Estimates from a network trained on simulations for materials that may not exist (not simulated directly).

La0.5Y0.5ScO3/NaSbO3 on AgTaO3(001) was studied in an ML model of a dielectric-dependent hybrid + spin-orbit coupling (remark: this method failed a lab check), where its valence band offset of La0.5Y0.5ScO3 with respect to NaSbO3 equals 0.76 eV. The (021) surface of Zr8Ti13Si3O48 (Cm) was studied in ML-DFT-r2SCAN, where its γ_surf equals 1.10 J/m². YLuO3/KNbO3 grown on NdScO3(001) was studied in an ML model of a dielectric-dependent hybrid + spin-orbit coupling (remark: this method failed a lab check), where its conduction band offset of KNbO3 with respect to YLuO3 equals -3.68 eV. Within ML-r2SCAN+rVV10, Ba16As2Au4NO5 (P21/c) is found to have an elastic shear modulus of 14.2 GPa. Within ML-DFT-r2SCAN, a neutral vacant Rh site in Ti4RhIn3 (Pmmn) (Rh-rich) is found to have a defect formation energy of 2.77 eV. SrCaCo(PO4)2 (P-1) was studied in ML-r2SCAN+U (remark: without LO-TO splitting), where its maximum zone-center phonon frequency (no LO-TO splitting) equals 1141 cm^-1. Within an ML model of the study of adsorption in HSE06 (starting from r2SCAN's structures), the YFe2AlC(010) surface (Cmcm) is found to have a DFT-HSE06 adsorption energy of atomic hydrogen of -0.82 eV. lithium hexachloroiridate(IV) (Li2IrCl6) (R-3) was studied in ML-r2SCAN+rVV10, where its predicted Eg equals 0.03 eV. Within ML-DFT-r2SCAN, La2ZrO4S (P213) is found to have an electronic part of the relative permittivity at the r²SCAN level of 5.14. Hf3CoTe (P21/m) was studied in ML-DFT-r2SCAN, where its plasma energy ħω_p equals 2.34 eV. Within ML-r2SCAN+rVV10, KY2NbO4 (Pmn21) is found to have a CBM effective mass of 1.14 mₑ. BaCoGa6 (P4/mmm) was studied in ML-DFT-r2SCAN, where its K0 equals 68 GPa. sodium bromide (NaBr) (Pa-3) was studied in ML-DFT-r2SCAN, where its E_f equals -1.74 eV per atom. Pb2ZrTcO6 (P21/c) was studied in ML-DFT-r2SCAN (remark: without LO-TO splitting), where its maximum zone-center phonon frequency (no LO-TO splitting) equals 740 cm^-1. Within ML-DD-RSH-CAM, antisite vanadium on the Br sublattice in VO2Br (P21/m) (remark: further charges may be stable) is found to have a (+/0) defect level above the top of the valence band of 2.01 eV. Within ML-DFT-HSE06, Ba2Sr3Sn10As5Pt5 (I4mm) is found to have a predicted Eg of 0.00 eV. the YScZnAl(210) surface (F-43m) was studied in ML-DFT-r2SCAN, where its γ_surf equals 1.45 J/m². the ZrRh3In2(100) surface (Cmmm) was studied in ML-DFT-r2SCAN, where its γ_surf equals 1.41 J/m². The (311) surface of Y2NiSe4 (Cmce) (from the bulk band edges) was studied in ML-DFT-r2SCAN, where its E_vac − E_VBM equals 5.30 eV. Within ML-r2SCAN+U, the Rb3PuF6(001) surface (P21/c) (from the bulk band edges) is found to have an E_vac − E_VBM of 3.02 eV. magnesium scandium sulfide (MgSc2S4) (Cmc21) was studied in ML-HSEsol (remark: without LO-TO splitting), where its maximum zone-center phonon frequency (no LO-TO splitting) equals 396 cm^-1. the Pr5Si3(211) surface (I4/mcm) was studied in ML-DFT-r2SCAN, where its γ_surf equals 0.99 J/m². Within ML-DFT-r2SCAN, a Hf3Rh5/InAlAs2 (110) stack is found to have a specific interface energy γi of 0.76 J/m². Within ML-DFT-r2SCAN, Ca2AsN2Cl (R-3m) is found to have a hole effective mass of 2.60 mₑ.